Estimates, from a fitted model

Columns: ML-estimated Hill shear modulus [GPa]; ML-estimated total thermal conductivity [W m⁻¹ K⁻¹]; ML-estimated highest phonon frequency [cm-1]; ML-estimated polycrystalline bulk modulus [GPa]
RbLiFeSeO5, 23.2 2.05 933 47.5
TiPFe, 114 9.7 445 182
CrRuNi, 115 31.6 267 226
C4GaNi6Si, 67 15.6 807 189
LiY4H13, 48.7 4.08 1578 65
CuSi2Ni2, 68 40.5 436 169
LiSrCl3, 16.5 1.16 267 33.6
CrGaLi2, 24.8 19.2 398 40.2
ZrSFe, 85 8.2 355 148
RbSr2NCl2, 20.6 1.19 395 36.4
FeGaNi2, 45.6 41.7 245 162
TaCo, 88 21.0 269 243
Al(MnGe)2, 60 8.6 352 95
GeH11SeN6, 10.3 1.82 3124 19.5
LiCa2MoO6 (P2_1/c, #14), 56 2.33 816 103
YSi2C2 (P4/mbm), 87 31.4 929 126
Zr0.8Sb3.2 (Pm-3n, #223), 32.4 7.6 199 65
Y0.96Ba0.04CrO3, 107 4.11 704 200
TaPO4, 52 3.85 1154 78
FFe, 33.0 7.3 341 94
tellurium diiodide, 7.6 0.85 173 13.0
Nb2AgN (P6_3/mmc, #194), 71 18.3 591 189
Sr(HO)2, 19.6 8.1 3942 31.8
CsScSi2S6 (C2/c), 15.5 1.15 614 27.6
NdPdZn, 22.9 13.1 181 80
LaNi2PdF9, 31.1 1.81 587 79
Ni3B2, 96 26.2 685 233
Mg3La2Si3O12, 62 3.02 1011 119
Pt0.7Pd0.3, 63 61 212 260
BrCl5, 4.10 0.97 485 6.7
ZrBr3.05Cl0.05 (P6_3/mcm, #193), 8.7 2.18 275 16.0
Ge(RhB)2, 96 16.9 690 219